According to ML-r2SCAN+rVV10, Na2Pb3PaS6 (space group C2/m) has an electron effective mass of 1.92 m_e.
According to ML-r2SCAN+rVV10, Ti(0001) on Al-ended V2AlC(0001) (211 MAX structure) (remark: this method failed a lab check) has an ideal work of separation of 4.05 J/m².
According to ML-RPBE, the (01-14) facet of HfFeCoSiC (space group #164) has a RPBE adsorption energy of CO of -1.81 eV.
According to ML-r2SCAN+U, the lithium–niobium anti-site defect pair in Li2Sr2Nb4O13 (space group #139) (charge: 0) has a formation energy of a close antisite pair of 1.36 eV.
According to ML-r2SCAN+rVV10, the (1 1 -1) facet of Sn2SeS (space group #11) (from the bulk band edges) has a VBM depth below vacuum of 4.80 eV.
According to ML-HSE06, KCuCdTe2 (space group I-4m2) has a predicted VBM–CBM gap of 1.67 eV.
According to ML-r2SCAN+U, Ti2Al3CuSn6N5O10 (space group Ima2) has a shear modulus G of 54 GPa.
At the ML-r²SCAN level, the (1 0 0) facet of LaCo2Al (space group #1) shows an E_vac − E_F of 3.28 eV.
According to ML-r2SCAN+rVV10 with HSE06 band edges, the hexagonal GaN(10-10)/GaGeTe(0001) interface has a VBO (GaN − GaGeTe) of -1.48 eV.
At the ML-r2SCAN+rVV10 with HSE06 band edges level, the PbTe(110)/ScNiSb(110) interface shows a VBO (PbTe − ScNiSb) of -0.89 eV.
According to ML-r2SCAN+rVV10, C9H14IAsO4 (space group #2) has a hole effective mass of 8.1 m_e.
According to ML-r²SCAN, the (100) surface of CaCo2CuSb2O10 (space group Pbcn) (from the bulk band edges) has a VBM depth below vacuum of 5.99 eV.
According to ML-r2SCAN+D3, amorphous Ga27As8S65 (remark: a learned potential made the glass) has a predicted electronic band gap ignoring tail states of 1.99 eV.
According to ML-r²SCAN, Zn3GeBi2S2F12 (space group C2) has a hole effective mass of 3.00 m_e.
According to ML-r2SCAN+rVV10, amorphous As90Ga10 oxide (remark: a learned potential made the glass) has an elastic modulus of 45.2 GPa.
At the ML-r²SCAN level, the (010) surface of Au (space group Cmcm) shows a γ_surf of 0.92 J/m².